ML-DFT-r2SCAN predicts that Zr9Ga3Fe2Co6 [I4/mmm] has a lowest plasmon excitation energy of 16.4 eV.